1. CdCr6S8 (R-3), (10-17) surface: ML-DFT-r2SCAN specific surface energy 0.56 J/m^2
2. amorphous As<sub>31</sub>Ge<sub>21</sub>S<sub>36</sub>Se<sub>12</sub>: ML-r2SCAN+rVV10 (remark: a learned potential made the glass) formation energy E<sub>f</sub> -0.12 eV per atom
3. Lu<sub>2</sub>SCl<sub>4</sub> (Pnna, #52): ML-DFT-r2SCAN bulk elastic modulus 15.4 GPa
4. Y<sub>2</sub>Sc<sub>2</sub>Te<sub>5</sub>Mo<sub>6</sub>Se<sub>4</sub> (P1, #1): ML-DFT-r2SCAN bulk elastic modulus 66 GPa
5. CaRu<sub>3</sub>N<sub>2</sub> (P6/mmm, #191), neutral N monovacancy, at the N-rich extreme: ML-DFT-r2SCAN formation energy 1.17 eV
6. Ta2O5 (C2/c): ML-r2SCAN+rVV10 estimated band gap 3.68 eV
7. LuHf<sub>6</sub>O<sub>12</sub> (P-1, #2): ML-r2SCAN+U m<sub>h</sub> 3.8 m_0
8. stannite Cu<sub>2</sub>CdGeTe<sub>4</sub>, Ge-on-Cu antisite: ML-r2SCAN+rVV10 with HSE06 band edges (remark: further charges may be stable) (1+/0) donor level above the valence band 0.67 eV
9. amorphous Zn63Ni20Sb17 oxide: ML-DFT-r2SCAN (remark: a learned potential made the glass) low-frequency dielectric constant 13.7
10. CuCa(OH)4 (C2/c): ML-r2SCAN+U+rVV10 E<sub>f</sub> -1.51 eV per atom
11. ordered Mg<sub>0.5</sub>Zn<sub>0.5</sub>Se (P3m1, #156), (11-20) face: ML-DFT-r2SCAN IP 6.18 eV
12. GaSb<sub>0.5</sub>As<sub>0.5</sub>/In<sub>0.375</sub>Ga<sub>0.625</sub>As<sub>0.8125</sub>Sb<sub>0.1875</sub> heterostructure grown on InP(001): ML-HSE06 + SOC (remark: this method failed a lab check) valence band offset E<sub>v</sub>(first layer) − E<sub>v</sub>(second layer) 0.16 eV
13. VO(PO<sub>4</sub>) (P4/n, #85), O-site S, under the most favorable growth conditions for the defect: ML-r2SCAN+rVV10 with HSE06 band edges (remark: further charges may be stable) defect formation enthalpy with the Fermi energy at midgap 2.57 eV
14. Cu<sub>2</sub>ZnSbS<sub>4</sub> (I-42m, #121): ML-DFT-HSE06 estimated band gap 0.00 eV
15. Ca<sub>4</sub>Ni<sub>3</sub>O<sub>10</sub> (Pbca, #61): ML-r2SCAN and HSE06 static dielectric constant κ 21.2
16. CuScSe<sub>2</sub> (I-42d, #122), (310) face, from the bulk band edges: ML-DFT-HSE06 IP 6.20 eV
17. Re<sub>3</sub>Bi/ZrO<sub>2</sub>, interfacial oxygen 4.5 nm⁻²: ML-DFT-r2SCAN (remark: a learned potential made the glass) rigid work of separation 1.60 J/m^2
18. InAs0.625P0.375/Al0.75Ga0.25Sb on InP(001): ML-HSE06 + SOC (remark: this method failed a lab check) valence band offset E<sub>v</sub>(first layer) − E<sub>v</sub>(second layer) -0.62 eV
19. Ta3Tl on amorphous HfO2: ML-DFT-r2SCAN (remark: a learned potential made the glass) rigid work of separation 1.35 J/m^2
20. β-Al<sub>0.25</sub>In<sub>0.25</sub>Ga<sub>1.5</sub>O<sub>3</sub>/β-AlGaO<sub>3</sub> heterostructure grown on β-Al<sub>0.25</sub>In<sub>0.25</sub>Ga<sub>1.5</sub>O<sub>3</sub>(001): an ML model of a dielectric-dependent hybrid + SOC (remark: this method failed a lab check) conduction band offset E<sub>c</sub>(second layer) − E<sub>c</sub>(first layer) 0.83 eV
21. Sr<sub>0.5</sub>Ba<sub>0.5</sub>TiO<sub>3</sub>/KNbO<sub>3</sub> heterostructure grown on KNbO<sub>3</sub>(001): an ML model of a dielectric-dependent hybrid + SOC (remark: this method failed a lab check) conduction band offset E<sub>c</sub>(second layer) − E<sub>c</sub>(first layer) -0.52 eV
22. Ga<sub>0.875</sub>Al<sub>0.125</sub>P/AlP<sub>0.125</sub>As<sub>0.875</sub> heterostructure grown on GaAs(001): ML-HSE06 + SOC (remark: this method failed a lab check) conduction band offset E<sub>c</sub>(second layer) − E<sub>c</sub>(first layer) 0.04 eV
23. YBeNaTe3 (P21/m): ML-r2SCAN+rVV10 estimated band gap 1.26 eV
24. Fm-3m TaN(100) on F-43m AlP(100): ML-r2SCAN+rVV10 with HSE06 band edges (remark: this method failed a lab check) electron injection barrier 0.78 eV